Estimated by a model fitted to DFT

* Rb2S5(001) [P212121] covered by TiC(100) [Fm-3m]: ML-estimated r2SCAN+rVV10 (remark: this method failed a lab check: work of separation) work of separation 0.64 J/m²
* F-43m CdSe(100) on R-3 ZnTiO3(0001): ML-estimated r2SCAN+rVV10 work of separation 0.76 J/m²
* TaO2(110) [P42/mnm] covered by Ni3N(10-11) [P6322]: ML-estimated r2SCAN+rVV10 work of separation 2.38 J/m²
* LaBi(100) [Fm-3m] covered by V3Sn(110) [Pm-3n]: ML-estimated r2SCAN+rVV10 work of separation 2.11 J/m²
* FeAl6(111) [Cmcm] covered by Ti6O(10-10) [P-31c]: ML-estimated r2SCAN+rVV10 work of separation 3.79 J/m²
* MoS2(0001) [R3m] covered by YB6(110) [Pm-3m]: ML-estimated r2SCAN+rVV10 (remark: this method failed a lab check: work of separation) work of separation 1.07 J/m²
* Fm-3m ZrB12(111) on P212121 GeF2(101): ML-estimated r2SCAN+rVV10 (remark: this method failed a lab check: work of separation) work of separation 1.13 J/m²
* Pm-3n V3Ge(110) on C2/m TiO(20-1): ML-estimated r2SCAN+rVV10 work of separation 3.37 J/m²
* ScTaO4(110) [P2/c] covered by HfMo2(110) [Fd-3m]: ML-estimated r2SCAN+rVV10 (remark: this method failed a lab check: work of separation) work of separation 2.42 J/m²
* NdPO4(001) [P21/c] covered by MoTe2(0001) [P63/mmc]: ML-estimated r2SCAN+rVV10 work of separation 0.29 J/m²
* KInTe2(100) [I4/mcm] covered by PdCoO2(01-15) [R-3m]: ML-estimated r2SCAN+rVV10 (remark: this method failed a lab check: work of separation) work of separation 1.09 J/m²
* Ni(001)/CaO(001) interface: ML-estimated r2SCAN+rVV10 (remark: this method failed a lab check: a work of adhesion's change between two substrates) work of separation 1.25 J/m²
* TiSi2(010) [Cmcm] covered by W(100) [Im-3m]: ML-estimated r2SCAN+rVV10 work of separation 5.13 J/m²
* Bi2O2Te(103) [I4/mmm] covered by Mo(111) [Im-3m]: ML-estimated r2SCAN+rVV10 (remark: this method failed a lab check: work of separation) work of separation 2.36 J/m²
* Ir3Ge7(100) [Im-3m] covered by ZrGe2(010) [Cmcm]: ML-estimated r2SCAN+rVV10 work of separation 2.68 J/m²
* Fm-3m Cu(111) on R-3c InF3(01-12): ML-estimated r2SCAN+rVV10 (remark: this method failed a lab check: work of separation) work of separation 0.89 J/m²
* P4/mmm TaRu(110) on P42/mnm TiO2(110): ML-estimated r2SCAN+rVV10 (remark: this method failed a lab check: work of separation) work of separation 2.63 J/m²
* TaS3(10-2) [P21/m] covered by Pb(110) [Fm-3m]: ML-estimated r2SCAN+rVV10 work of separation 0.45 J/m²
* MgGeAs2(001) [I-42d] covered by MgGeP2(101) [I-42d]: ML-estimated r2SCAN+rVV10 work of separation 1.44 J/m²
* RuAs2(010) [Pnnm] covered by PtCoO2(01-12) [R-3m]: ML-estimated r2SCAN+rVV10 (remark: this method failed a lab check: work of separation) work of separation 1.69 J/m²
* Fm-3m Co2MnGa(100) on P4/mbm Ta3B2(100): ML-estimated r2SCAN+rVV10 work of separation 5.39 J/m²
* ZnAl2S4(110) [Fd-3m] covered by LaPd3(110) [Pm-3m]: ML-estimated r2SCAN+rVV10 (remark: this method failed a lab check: work of separation) work of separation 1.6 J/m²
* NbRh3(110) [Pm-3m] covered by HfW2(110) [Fd-3m]: ML-estimated r2SCAN+rVV10 work of separation 6.15 J/m²
* Hf2S(0001) [P63/mmc] covered by NbIr(110) [P4/mmm]: ML-estimated r2SCAN+rVV10 work of separation 4.79 J/m²
* Cmcm SrSn(010) on Pm-3m ErMg(111): ML-estimated r2SCAN+rVV10 work of separation 1.26 J/m²
* Ag(111)/GaN(11−20) interface: ML-estimated r2SCAN+rVV10 (remark: this method failed its lab check) work of separation 1.2 J/m²
* AlF3(01-12) [R-3c] covered by Nb4N5(001) [I4/m]: ML-estimated r2SCAN+rVV10 (remark: this method failed a lab check: work of separation) work of separation 0.93 J/m²
* SeO2(100) [P42/mbc] covered by Zn2PN3(100) [Cmc21]: ML-estimated r2SCAN+rVV10 work of separation 0.48 J/m²
* BaH2(001) [Pnma] covered by ScPd3(100) [Pm-3m]: ML-estimated r2SCAN+rVV10 (remark: this method failed a lab check: work of separation) work of separation 1.74 J/m²
* Nb(110) on TiSi2(001) (C54 structure): ML-estimated r2SCAN+rVV10 (remark: this method has passed no lab check, and failed one on pairs that react) work of separation 4.27 J/m²
* CaSnO3(01-12) [R-3] covered by Co2MnGa(110) [Fm-3m]: ML-estimated r2SCAN+rVV10 (remark: this method failed a lab check: work of separation) work of separation 1.83 J/m²
* Ti3InN(100) [Pm-3m] covered by Ta4N5(001) [I4/m]: ML-estimated r2SCAN+rVV10 work of separation 4.06 J/m²